At the ML-r²SCAN level, amorphous SiO₂/HfO₂ with a mixed-oxide dipole layer (75% Tb, 25% Ta) (remark: a learned potential made the glass; this method failed a lab check; the HfO2 is largely crystalline) shows a Vt shift of -0.29 V. According to ML-r2SCAN+rVV10 with HSE06 band edges, substitutional tellurium on the fluorine site in niobium oxide trifluoride in Cmcm, #63 (growth conditions most conducive to defect formation) (remark: further charges may be stable) has a formation energy with the Fermi level at midgap of 0.0 eV. At the ML-r2SCAN+rVV10 with HSE06 band edges level, Nb(110) on La2SiO5(100) (X1 oxyorthosilicate structure) shows a Schottky barrier height for electrons of 1.8 eV. According to ML-r²SCAN, MnNi9Rh2 in P4/mmm has a Drude plasma frequency of 5.4 eV. At the ML-r²SCAN level, Ir3Pd on amorphous HfO2 (remark: a learned potential made the glass; this method failed a lab check) shows an effective work function of 4.8 eV. According to ML-r2SCAN+rVV10, Pnma Ni₃B(010)/Cmcm Ta₃N₅(023) (remark: this method failed a lab check) has a work of separation W_sep of 3.1 J/m². According to ML-HSE, Ag₂AuF₃ in C2/m, #12 has an estimated VBM–CBM gap of 1.3 eV. At the ML-r2SCAN+rVV10 level, a Zr(0001) coating on Zr-ended Zr₂SnC(0001) (211 MAX structure) (remark: this method failed a lab check) shows a work of separation W_sep of 3.8 J/m². According to ML-r²SCAN, B₄Bi₂CaO₂₅Sb₆ in R3m, #160 has a modulus of rigidity (G) of 79 GPa. At the ML-r²SCAN level, O₄PuTi in P2/c, #13 shows a high-frequency dielectric constant ε∞ (r2SCAN) of 6.5. According to ML-r²SCAN, B₈Co₃Fe₉Ti₄ in P4/mmm, #123 has a modulus of rigidity (G) of 151 GPa. According to ML-r²SCAN, Bi₂GeN₄SSb₂ in C2/c, #15 has an ε(0) of 45. According to ML-r2SCAN+rVV10 with HSE06 band edges, Pm-3m Sr3SnO(110) on C2/m CuNbO3(110) (remark: this method failed a lab check) has a Schottky barrier height for electrons of 0.3 eV. According to ML-r²SCAN, Na₂O₂₆PdS₈ in Cm, #8 has an ε(0) of 5.1. According to ML-HSE, Cs2Rb2CdSe2 in R-3m has an estimated VBM–CBM gap of 1.9 eV. At the ML-r2SCAN+rVV10 level, a-Sb₄₃Te₃₈Se₁₉ (at.%) (remark: a learned potential made the glass) shows a mass density ρm of 5.7 g/cc.